Estimated by a model fitted to DFT

- monoclinic ZrO2 (space group P21/c), W substituting for Zr paired with the N_O substitutional defect at nearest-neighbour distance: ML-estimated HSE06 (remark: shallow levels aren't counted) transition level below conduction band (+6/+4) 4.12 eV
- wurtzite AlN (space group P63mc), Cl at a site normally held by N paired with Zn occupying one Al site at nearest-neighbour distance: estimated HSE06 (remark: shallow levels aren't counted) transition level below conduction band (+1/-1) 0.36 eV
- rock-salt MgO, interstitial H next to interstitial Li: ML-estimated HSE06 (remark: shallow levels aren't counted) E_C − ε(+2/0) 2.25 eV
- orthorhombic Si2N2O, Li on the Si site beside C replacing an O atom: estimated HSE06 (remark: shallow levels aren't counted) E_C − ε(-2/-3) 1.96 eV
- wurtzite ZnO (space group P63mc), complex of gallium substituting for zinc and a C_i interstitial: ML-predicted HSE06 (remark: shallow levels aren't counted) charge transition level (+3/+2) below the conduction band minimum 2 eV
- zinc-blende GaAs (space group F-43m), Fe on Ga's site next to Hf on Ga's site: ML-estimated HSE06 (remark: shallow levels aren't counted) energy of the +1/0 transition below the conduction band bottom 1.13 eV
- wurtzite GaN, nearest-neighbor pair of a V_Ga vacancy and a S_N substitution: ML-estimated HSE06 (remark: shallow levels aren't counted) CBM-referenced depth of ε(-1/-2) 1.31 eV
- m-HfO2, empty Hf lattice site in the first coordination shell of an interstitial Ni atom: surrogate HSE06 (remark: shallow levels aren't counted) 0/-1 level below the conduction band minimum 3.91 eV
- fluorite CaF2, Mg_Ca-Mo_Ca complex: estimated HSE06 (remark: shallow levels aren't counted) depth of the +3/+2 level below the CBM 9.19 eV
- antiferrodistortive SrTiO3, complex of Mo at a Ti site and a Zn_Sr substitution: surrogate HSE06 (remark: shallow levels aren't counted) E_C − ε(0/-2) 0.06 eV
- C (space group Fd-3m), Al in place of one C atom paired with an extra, interstitial Cl atom: ML-HSE06 (remark: shallow levels aren't counted) E_C − ε(+1/0) 4.77 eV
- zircon-type ZrSiO4, In_Zr-Zn_Zr pair: ML-HSE06 (remark: shallow levels aren't counted) energy of the -2/-3 transition below the conduction band bottom 4.82 eV